Task: estimate the ML-r2SCAN+U result for BaNi$_{2}$(PO$_{4}$)$_{2}$ (0001) (space group No. 148).
Answer: ionization energy 4.91 eV

Task: estimate the ML-r2SCAN+rVV10 result for Al$_{2}$Te$_{2}$S (space group No. 5) (temperature: 300).
Answer: mean lattice thermal conductivity with one isotope of each element at 300 K by the Boltzmann equation in r2SCAN 5.3 W/(m K)

Q: What does ML-r2SCAN give for the a-SiO$_{2}$/a-HfO$_{2}$ heterostructure with a ternary oxide interlayer of 75 cation% Eu and 25 cation% Ge (remark: a learned potential made the glass; this method failed a lab check; the HfO2 is largely crystalline)?
A: The threshold shift is -0.363 V.

Task: estimate the ML-r2SCAN result for BaCaPt$_{8}$Ga$_{2}$ (space group No. 191).
Answer: plasma frequency 3.94 eV

Q: What does ML-r2SCAN+rVV10 give for amorphous Sn-Zn-Mg-O (cation ratio Sn:Zn:Mg = 44:29:27) (remark: a learned potential made the glass)?
A: The formation energy is -1.98 eV/atom.

Task: estimate the ML-r2SCAN+rVV10 result for BaSrSSe (space group R3m).
Answer: shear modulus 28.4 GPa

Q: What does ML-r2SCAN+rVV10 give for Rh(110) on an InN(11$\bar{2}$0) substrate (remark: this method failed a lab check)?
A: The work of separation is 2.78 J/m².

Task: estimate the ML-r2SCAN result for LaMo$_{4}$Y$_{2}$ (space group No. 139).
Answer: estimated band gap 0.00 eV

Task: estimate the ML-r2SCAN with hybrid band edges result for a-BaZnO$_{2}$ deposited on GaN (remark: a learned potential made the glass; this method failed a lab check).
Answer: electron barrier 0.61 eV

Q: What does ML-r2SCAN give for SmSnAl3 (space group I4mm)?
A: The phonon-limited resistivity at 300 K is 25.8 μΩ cm.

Task: estimate the ML-r2SCAN result for Be$_{2}$W$_{5}$Mo (space group No. 55).
Answer: formation energy 0.01 eV per atom

Q: What does ML-r2SCAN give for SrLa$_{2}$O$_{4}$ (space group No. 63) (temperature: 300)?
A: The mean lattice thermal conductivity with one isotope of each element at 300 K by the Boltzmann equation in r2SCAN is 3.15 W/(m K).

Q: What does ML-r2SCAN give for CuBF$_{4}$ (100) (space group No. 62) (from the bulk band edges)?
A: The ionization energy is 5.71 eV.

Task: estimate the ML-r2SCAN result for amorphous Si79Y21 oxynitride with 5% N (remark: a learned potential made the glass).
Answer: estimated gap with tail states 4.23 eV

Q: What does ML-r2SCAN give for amorphous iron-zirconium-boron (37 at.% Fe, 30 at.% Zr and 33 at.% B) (remark: a learned potential made the glass)?
A: The density is 6.65 g/cm³.

Task: estimate the ML-r2SCAN result for RbNa$_{8}$Ga$_{3}$P$_{6}$ (space group No. 62).
Answer: electronic permittivity by r2SCAN 6.53